# Output of a DFT surrogate for known or invented materials (not calculations)

According to ML-r2SCAN+rVV10 and r2SCAN, LiGeBr3 [R3c] has a size of hydrostatic d of 12.19 pC/N.
At the ML-r2SCAN+rVV10 and r2SCAN level, Cu2BeSiO4 [I-42m] shows a size of hydrostatic d of 0.08 pC/N.